Estimates for ideal, clean interfaces

V$_3$Ge (100) (Pm$\bar{3}$n)/OsSi (100) (P2$_1$3) junction by ML-predicted r2SCAN+rVV10 (remark: this method failed a lab check: work of separation) -> work of separation (WoS) 5.23 J/m²
Pm-3m YMg(111) on P63/mmc Mg(10-10) by ML-predicted r2SCAN+rVV10 -> work of separation (WoS) 1.72 J/m²
Fm-3m Co(100) on P-31m BaSb2O6(10-11) by ML-predicted r2SCAN+rVV10 (remark: this method failed a lab check: work of separation) -> work of separation (WoS) 1.8 J/m²
Ba (110)/molybdenum disilicide-structured WSi$_2$ (001) stack by ML-predicted r2SCAN+rVV10 (remark: this method has passed no lab check, and failed one on pairs that react) -> interfacial cleavage energy 2.32 J/m²
Ti$_2$AlC (0001) (P6$_3$/mmc)/Sr$_2$NBr (10$\bar{1}$4) (R$\bar{3}$m) junction by ML-predicted r2SCAN+rVV10 (remark: this method failed a lab check: work of separation) -> work of separation (WoS) 0.92 J/m²
Pm-3m FeCo(110) on R-3m BaSiF6(10-10) by ML-predicted r2SCAN+rVV10 (remark: this method failed a lab check: work of separation) -> work of separation (WoS) 0.37 J/m²
F-43m CuI(110) on C2/m Ga2O3(100) by ML-predicted r2SCAN+rVV10 -> work of separation (WoS) 0.24 J/m²
CaO$_2$H$_2$ (0001) (P$\bar{3}$m1)/YPO$_4$ (100) (I4$_1$/amd) junction by ML-predicted r2SCAN+rVV10 -> work of separation (WoS) 0.53 J/m²
MoP (0001) (P$\bar{6}$m2)/NbAs$_2$ (20$\bar{1}$) (C2/m) junction by ML-predicted r2SCAN+rVV10 -> work of separation (WoS) 4.13 J/m²
Pmmn Cu3Al(021) on P-6m2 WN(10-10) by ML-predicted r2SCAN+rVV10 -> work of separation (WoS) 1.59 J/m²
Pd(111) on WB(112) (α-MoB structure) by ML-predicted r2SCAN+rVV10 (remark: this method has passed no lab check, and failed one on pairs that react) -> interfacial cleavage energy 4.15 J/m²
LaCd (110) (Pm$\bar{3}$m)/AgLaOS (001) (P4/nmm) junction by ML-predicted r2SCAN+rVV10 (remark: this method failed a lab check: work of separation) -> work of separation (WoS) 2.25 J/m²
Nb$_3$Sn (100) (Pm$\bar{3}$n)/Cu (111) (Fm$\bar{3}$m) junction by ML-predicted r2SCAN+rVV10 -> work of separation (WoS) 3.12 J/m²
LiH (100) (Fm$\bar{3}$m)/RuTe$_2$ (100) (Pa$\bar{3}$) junction by ML-predicted r2SCAN+rVV10 -> work of separation (WoS) 0.36 J/m²
Ti$_2$AlC (0001) (P6$_3$/mmc)/Ti$_2$GaN (0001) (P6$_3$/mmc) junction by ML-predicted r2SCAN+rVV10 -> work of separation (WoS) 5 J/m²
Ca$_4$As$_2$O (101) (I4/mmm)/RbTbS$_2$ (0001) (R$\bar{3}$m) junction by ML-predicted r2SCAN+rVV10 -> work of separation (WoS) 0.45 J/m²
Pnma NdScO3(001) on Fd-3m Ge(100) by ML-predicted r2SCAN+rVV10 -> work of separation (WoS) 1.28 J/m²
BaAg$_5$ (11$\bar{2}$1) (P6/mmm)/MoO$_2$ (100) (P2$_1$/c) junction by ML-predicted r2SCAN+rVV10 -> work of separation (WoS) 1.19 J/m²
MgPd (110) (Pm$\bar{3}$m)/NbRu (101) (P4/mmm) junction by ML-predicted r2SCAN+rVV10 -> work of separation (WoS) 3.61 J/m²
SrCaSn (100) (Pnma)/Si$_2$N$_2$O (110) (Cmc2$_1$) junction by ML-predicted r2SCAN+rVV10 -> work of separation (WoS) 2.27 J/m²
V(110) on N-ended TaN(10−12) (tungsten carbide structure) by ML-predicted r2SCAN+rVV10 (remark: this method has passed no lab check, and failed one on pairs that react) -> interfacial cleavage energy 4.43 J/m²
Ce(001) on LaAlO3(10−10) (rhombohedral perovskite structure) by ML-predicted r2SCAN+rVV10 (remark: this method failed a lab check: a work of adhesion's change between two substrates) -> interfacial cleavage energy 1.55 J/m²
LaH$_2$ (110) (Fm$\bar{3}$m)/RuB$_2$ (110) (Pmmn) junction by ML-predicted r2SCAN+rVV10 -> work of separation (WoS) 2.11 J/m²
GdTaO$_4$ (010) (P2/c)/ThCu$_2$P$_2$ (0001) (P$\bar{3}$m1) junction by ML-predicted r2SCAN+rVV10 -> work of separation (WoS) 0.72 J/m²
I4/mcm Ta5Si3(101) on Fm-3m Rb2Se(111) by ML-predicted r2SCAN+rVV10 (remark: this method failed a lab check: work of separation) -> work of separation (WoS) 0.83 J/m²
Hf$_5$Ge$_3$ (10$\bar{1}$0) (P6$_3$/mcm)/AlP (100) (F$\bar{4}$3m) junction by ML-predicted r2SCAN+rVV10 (remark: this method failed a lab check: work of separation) -> work of separation (WoS) 2.96 J/m²
Ag (110) (Fm$\bar{3}$m)/MnTe (10$\bar{1}$0) (P6$_3$/mmc) junction by ML-predicted r2SCAN+rVV10 (remark: this method failed a lab check: work of separation) -> work of separation (WoS) 0.92 J/m²
RbCl (100) (Fm$\bar{3}$m)/InBr (010) (Cmcm) junction by ML-predicted r2SCAN+rVV10 -> work of separation (WoS) 0.27 J/m²
AlB$_2$ (10$\bar{1}$2) (P6/mmm)/SrBi$_2$O$_4$ (100) (C2/m) junction by ML-predicted r2SCAN+rVV10 (remark: this method failed a lab check: work of separation) -> work of separation (WoS) 0.63 J/m²
BaNb$_4$O$_6$ (001) (P4/mmm)/YB$_{12}$ (110) (Fm$\bar{3}$m) junction by ML-predicted r2SCAN+rVV10 -> work of separation (WoS) 1.58 J/m²
GaP (110) (F$\bar{4}$3m)/Cu$_3$NbS$_4$ (110) (P$\bar{4}$3m) junction by ML-predicted r2SCAN+rVV10 -> work of separation (WoS) 0.95 J/m²
Ni$_3$S$_2$ (01$\bar{1}$2) (R32)/MgTe$_2$ (110) (Pa$\bar{3}$) junction by ML-predicted r2SCAN+rVV10 (remark: this method failed a lab check: work of separation) -> work of separation (WoS) 1.14 J/m²